Machine-learning estimates, not calculations

- I4/mmm In(110) on Im-3m V(100): estimated r2SCAN+rVV10 ideal work of separation (W$_{sep}$) 2.98 J/m²
- P-3m1 TiSe$_{2}$ (0001) on top of P4/mbm Hf$_{3}$Ge$_{2}$ (100): estimated r2SCAN+rVV10 ideal work of separation (W$_{sep}$) 1.84 J/m²
- P6/mmm YSi$_{2}$ (11-20) on top of Pm-3m VIr$_{3}$ (110): estimated r2SCAN+rVV10 ideal work of separation (W$_{sep}$) 4.03 J/m²
- Fm-3m YSb (100) on top of I4/mmm SnF$_{4}$ (001): estimated r2SCAN+rVV10 (remark: this method failed a lab check: work of separation) ideal work of separation (W$_{sep}$) 0.92 J/m²
- P4/mmm TiAlN2(001) [rock salt (100)] on P4/mmm TaRu(101): estimated r2SCAN+rVV10 ideal work of separation (W$_{sep}$) 3.94 J/m²
- Tl2PtCl6(111) covered by BaH2(001): estimated r2SCAN+rVV10 ideal work of separation (W$_{sep}$) 0.58 J/m²
- Zn3Mo2O9(001) covered by Ag2BaSnSe4(001): estimated r2SCAN+rVV10 ideal work of separation (W$_{sep}$) 1.12 J/m²
- P6/mmm YCu$_{5}$ (0001) on top of R-3c CaCO$_{3}$ (0001): estimated r2SCAN+rVV10 (remark: this method failed a lab check: work of separation) ideal work of separation (W$_{sep}$) 0.95 J/m²
- Fm-3m Ni (110) on top of Cmc2$_{1}$ Ag$_{5}$SbS$_{4}$ (110): estimated r2SCAN+rVV10 (remark: this method failed a lab check: work of separation) ideal work of separation (W$_{sep}$) 2.46 J/m²
- BaSO$_{4}$ (100) covered by In (101): estimated r2SCAN+rVV10 (remark: this method failed a lab check: a work of adhesion's change between two substrates) separation work 0.4 J/m²
- Fm-3m VN (100) on top of Fm-3m KBr (100): estimated r2SCAN+rVV10 (remark: this method failed a lab check: work of separation) ideal work of separation (W$_{sep}$) 0.35 J/m²
- I4/mmm La2BiO2(103) on P21/m ZrTe3(001): estimated r2SCAN+rVV10 ideal work of separation (W$_{sep}$) 0.8 J/m²
- Pm-3m YB$_{6}$ (111) on top of Fd-3m Si (111): estimated r2SCAN+rVV10 (remark: this method failed a lab check: work of separation) ideal work of separation (W$_{sep}$) 2.06 J/m²
- Fd-3m LaNi2(100) on Fm-3m Li3Sb(100): estimated r2SCAN+rVV10 (remark: this method failed a lab check: work of separation) ideal work of separation (W$_{sep}$) 1.6 J/m²
- Pm-3n Nb$_{3}$Sn (110) on top of R-3c Ti$_{2}$O$_{3}$ (01-12): estimated r2SCAN+rVV10 ideal work of separation (W$_{sep}$) 2.87 J/m²
- R-3m PdCoO2(01-15) on P42/mnm IrO2(101): estimated r2SCAN+rVV10 ideal work of separation (W$_{sep}$) 2.09 J/m²
- Fm-3m BaSe(100) on Ia-3 Lu2O3(100): estimated r2SCAN+rVV10 ideal work of separation (W$_{sep}$) 1.09 J/m²
- Pnma SrNbO$_{3}$ (101) on top of P6$_{3}$/mcm Zr$_{5}$Si$_{3}$ (10-10): estimated r2SCAN+rVV10 ideal work of separation (W$_{sep}$) 3.03 J/m²
- Cmcm YSi (010) on top of Fm-3m TiN (100): estimated r2SCAN+rVV10 ideal work of separation (W$_{sep}$) 1.45 J/m²
- P4$_{2}$/mnm RuO$_{2}$ (110) on top of P4$_{2}$/mnm CoGa$_{3}$ (001): estimated r2SCAN+rVV10 ideal work of separation (W$_{sep}$) 2.33 J/m²
- P4/mmm BaNb$_{4}$O$_{6}$ (001) on top of P-3m1 TiSe$_{2}$ (0001): estimated r2SCAN+rVV10 ideal work of separation (W$_{sep}$) 1.03 J/m²
- Amm2 KNbO$_{3}$ (010) on top of Pnnm InS (100): estimated r2SCAN+rVV10 ideal work of separation (W$_{sep}$) 0.49 J/m²
- Fm-3m K$_{2}$Se (110) on top of Pm-3m K$_{3}$OI (110): estimated r2SCAN+rVV10 ideal work of separation (W$_{sep}$) 0.26 J/m²
- R-3m Bi$_{2}$Te$_{2}$S (0001) on top of Pnma CuSbS$_{2}$ (100): estimated r2SCAN+rVV10 ideal work of separation (W$_{sep}$) 0.28 J/m²